A machine-learned model estimated all of the following values to approximate the stated functional; they are not calculations or measurements. Some random noise has been added.

For reference, the surrogate hybrid DFT (HSE06) binding energy of the complex for neutral pair from neutral constituents (energy cost of separating the pair) for a defect pair of a Na substitutional and the Hf interstitial (Na_Ge–Hf_i) in α-germanium is 3.13 eV.
The binding energy (positive if they attract) (between neutral defects) obtained with surrogate hybrid DFT (HSE06) for the Alᵢ–Clᵢ pair in Ge (germanium) is 0.2 eV.
The table lists the surrogate hybrid DFT (HSE06) interstitial-to-cluster binding energy for an extra sulfur atom between lattice sites added to a single Sb4V defect in Ge (remark: all defects neutral) as 0.5 eV.
The entry for a defect pair of a substitutional As atom and a substitutional Ca atom in diamond cubic Si (Fd-3m, cubic) records the surrogate hybrid DFT (HSE06) binding energy (positive if they attract) (between neutral defects) as 2.35 eV.
For the complex formed when zirconium at an interstitial site joins a cluster of three Al substituted next to a vacancy in diamond cubic silicon (No. 227), the interstitial trapping energy (energy before capture minus energy after, neutral charge states throughout) at the surrogate hybrid DFT (HSE06) level of theory is 1.37 eV.
Entry for the Zn(i)–C(Ge) center in zinc-blende SiGe (ordered alloy): surrogate hybrid DFT (HSE06) association energy (energy released on pairing) for neutral pair from neutral constituents = 0.86 eV.
The entry for an interstitial boron atom held at a vacancy whose nearest neighbours include three Al in diamond-cubic Ge (remark: all defects neutral) records the surrogate hybrid DFT (HSE06) binding energy of the added interstitial as 4.63 eV.
The surrogate hybrid DFT (HSE06) value of the neutral-interstitial binding energy for a single cobalt interstitial attached to the vacancy-centred Te3V cluster in diamond cubic Si (Fd-3m) is about 1.8 eV.
The entry for Fe on Si's site next to interstitial Ta in diamond cubic Si (Fd-3m) records the surrogate hybrid DFT (HSE06) pair binding energy (positive means attraction) for neutral defects as about 2.2 eV.
Within surrogate hybrid DFT (HSE06), the binding energy of the complex for neutral pair from neutral constituents (energy released on pairing) for the Ag interstitial neighboring the Mn interstitial (Agᵢ–Mnᵢ) in Ge comes to 0.8 eV.
Question: For substitutional S paired with substitutional Ag in diamond cubic Si, what is the binding energy (isolated defects minus complex) for neutral pair from neutral constituents in surrogate hybrid DFT (HSE06)? Answer: 2.4 eV.
For the pair binding energy for neutral pair from neutral constituents (positive if bound) of the (Bᵢ + Bi_Ge) complex in germanium, surrogate hybrid DFT (HSE06) yields 0.5 eV.
Result for the Ta_i defect trapped by a dopant-vacancy complex of composition As2V in diamond cubic elemental silicon (remark: all defects neutral), surrogate hybrid DFT (HSE06) level, interstitial-to-cluster binding energy: 2.4 eV.
Evaluating the binding energy of the complex (positive means attraction) for neutral pair from neutral constituents for a substitutional Br impurity next to Co at an interstitial site in diamond-cubic Ge (Fd-3m) with surrogate hybrid DFT (HSE06) gives 1.9 eV.
As for a pair made of an Ag interstitial and substitutional Re in Si, the complex binding energy (neutral defects, isolated defects minus complex) with surrogate hybrid DFT (HSE06) comes out at about 2.6 eV.
